| Crystal | Theory | Remark | Electron barrier [eV] |
|---|---|---|---|
| AuGa/O-terminated diamond(111) Schottky contact | ML-r2SCAN with HSE06 band edges | this method failed a lab check | 4.18 |
| HfMo2 on InP(001) | ML-r2SCAN with HSE06 band edges | this method failed a lab check | 0.31 |
| NbCrN/Cd<sub>2</sub>SeTe(110) Schottky contact | ML-r2SCAN with HSE06 band edges | this method failed a lab check | -0.18 |
| NbC/β-Ga<sub>2</sub>O<sub>3</sub>(001) Schottky contact | ML-r2SCAN with HSE06 band edges | this method failed a lab check | 0.16 |
| Pd3B on H-terminated diamond(111) | ML-r2SCAN with HSE06 band edges | this method failed a lab check | 4.69 |
| Ca<sub>2</sub>In/Si(110) Schottky contact | ML-r2SCAN with HSE06 band edges | this method failed a lab check | 0.49 |
| ScSe/InGaP<sub>2</sub>(001) Schottky contact | ML-r2SCAN with HSE06 band edges | this method failed a lab check | 0.82 |
| Mg<sub>2</sub>Cu/4H-SiC(0001) Schottky contact | ML-r2SCAN with HSE06 band edges | this method failed a lab check | 1.31 |
| NiGe/c-BN(110) Schottky contact | ML-r2SCAN with HSE06 band edges | this method failed a lab check | 2.79 |
| ErAu on Si(111) | ML-r2SCAN with HSE06 band edges | this method failed a lab check; 4f levels left out | 0.29 |
| VAu<sub>2</sub>/AlGaN<sub>2</sub>(10-10) Schottky contact | ML-r2SCAN with HSE06 band edges | this method failed a lab check | 1.68 |
| ScGa<sub>2</sub>/ZnTe(110) Schottky contact | ML-r2SCAN with HSE06 band edges | this method failed a lab check | 0.97 |
| TaNi<sub>3</sub>/Ga<sub>2</sub>AsP(001) Schottky contact | ML-r2SCAN with HSE06 band edges | this method failed a lab check | 1.07 |
| PdTe<sub>2</sub>/Ga<sub>2</sub>AsP(110) Schottky contact | ML-r2SCAN with HSE06 band edges | this method failed a lab check | 1.15 |
| YGa on diamond(110) | ML-r2SCAN with HSE06 band edges | this method failed a lab check | 4.18 |
| NiAs/AlN(000-1) Schottky contact | ML-r2SCAN with HSE06 band edges | this method failed a lab check | 3.08 |